ML estimates (not calculations)

ML-r²SCAN+rVV10 with HSE06 band edges run on Ruddlesden-Popper Ba2ZrS4(001) with a NaCl-type ErAs(100) overlayer (remark: this method failed a lab check; 4f levels left out) finished: electron Schottky barrier = -0.29 eV
ML-r²SCAN+rVV10 with HSE06 band edges run on Pm-3m CoAl(110) on Imma SiB3(010) (remark: this method failed a lab check) finished: electron Schottky barrier = 0.78 eV
ML-r²SCAN+rVV10 with HSE06 band edges run on rhombohedral ZnPtF6(12-32) with an α-Al(100) overlayer, fit 2 (remark: this method failed a lab check) finished: electron Schottky barrier = 0.95 eV
ML-r²SCAN+rVV10 with HSE06 band edges run on orthorhombic antiperovskite Sr3SiO(010) with an orthorhombic PtGe(001) overlayer (remark: this method failed a lab check) finished: electron Schottky barrier = 0.80 eV
ML-r²SCAN+rVV10 with HSE06 band edges run on P63/mmc Mg(0001) on Fm-3m CaO(100) (remark: this method failed a lab check) finished: electron Schottky barrier = 1.70 eV
ML-r²SCAN+rVV10 with HSE06 band edges run on cubic K2PtCl6(111) with a hexagonal Hf(0001) overlayer (remark: this method failed a lab check) finished: electron Schottky barrier = 0.42 eV
ML-r²SCAN+rVV10 with HSE06 band edges run on cubic MgRh2O4(100) with a fcc Pb(110) overlayer (remark: this method failed a lab check) finished: electron Schottky barrier = 1.75 eV
ML-r²SCAN+rVV10 with HSE06 band edges run on cubic CaTe(100) with a hexagonal HfB2(0001) overlayer (remark: this method failed a lab check) finished: electron Schottky barrier = 0.12 eV
ML-r²SCAN+rVV10 with HSE06 band edges run on P4/mmm TiAlN2(001) [rock salt (100)] on P4mm PbTiO3(100) (remark: this method failed a lab check) finished: electron Schottky barrier = 0.24 eV
ML-r²SCAN+rVV10 with HSE06 band edges run on hexagonal AlN(10-10) with an orthorhombic PdGe(111) overlayer (remark: this method failed a lab check) finished: electron Schottky barrier = 3.03 eV
ML-r²SCAN+rVV10 with HSE06 band edges run on hexagonal MoTe2(0001) with a cubic Ca(111) overlayer (remark: this method failed a lab check) finished: electron Schottky barrier = 0.34 eV
ML-r²SCAN+rVV10 with HSE06 band edges run on cubic CdSe(110) with a fluorite-type NiSi2(110) overlayer (remark: this method failed a lab check) finished: electron Schottky barrier = -0.15 eV
ML-r²SCAN+rVV10 with HSE06 band edges run on Sc2SiO5(20-1) (C2/c) with a tetragonal Sn(110) overlayer, fit 3 (remark: this method failed a lab check) finished: electron Schottky barrier = 2.29 eV
ML-r²SCAN+rVV10 with HSE06 band edges run on tetragonal Ga2AsP(001) [zincblende (100)] with a monoclinic ZrTe3(001) overlayer (remark: this method failed a lab check) finished: electron Schottky barrier = 1.83 eV
ML-r²SCAN+rVV10 with HSE06 band edges run on orthorhombic Ta3N5(110) with a hexagonal TaB2(10-11) overlayer (remark: this method failed a lab check) finished: electron Schottky barrier = 0.25 eV
ML-r²SCAN+rVV10 with HSE06 band edges run on tetragonal ZnGeP2(110) with a cubic HoTl(110) overlayer, fit 2 (remark: this method failed a lab check; 4f levels left out) finished: electron Schottky barrier = 0.89 eV